Estimates for ideal, clean interfaces

1. R3̄m CuAlO₂(112̄0) on top of Fm3̄m SrS(100): ML-estimated r2SCAN+rVV10 work of separation (WoS) 0.85 J m⁻²
2. P-6m2 GaSe(0001) on Cmcm Ca3VN3(001): ML-estimated r2SCAN+rVV10 work of separation (WoS) 0.63 J m⁻²
3. R3̄m Sb(0001) on top of Pmmn RuB₂(001): ML-estimated r2SCAN+rVV10 work of separation (WoS) 1.87 J m⁻²
4. Pnma CaTiO3(010) on I-4 ZnAl2Se4(001): ML-estimated r2SCAN+rVV10 work of separation (WoS) 1.19 J m⁻²
5. Fm-3m HoS(100) on P4/mbm V3B2(201): ML-estimated r2SCAN+rVV10 work of separation (WoS) 2.26 J m⁻²
6. I4/mmm TiAl₃(001) on top of P6₃/mmc Ti₃AlC₂(0001): ML-estimated r2SCAN+rVV10 work of separation (WoS) 4.45 J m⁻²
7. Pm3̄m MgAg(110) on top of Pnma TiSi(210): ML-estimated r2SCAN+rVV10 work of separation (WoS) 1.97 J m⁻²
8. Im3̄m W(100) on top of Pm3̄m Na₃OCl(100): ML-estimated r2SCAN+rVV10 (remark: this method failed a lab check: work of separation) work of separation (WoS) 2.38 J m⁻²